Compound & Symmetry & Case & Functional & Remark & (+1/0) thermodynamic transition level above the valence band edge [eV] \\
\hline
Th$_{4}$NpS$_{10}$ & I4/m, No. 87 & O$_\text{S}$ center & ML-r2SCAN with HSE06 band edges & further charges may be stable & 0.17 \\